KZr2(VO4)3 (R-3c, #167)
functional: ML-r2SCAN
average sound speed v_avg: 3.60 km/s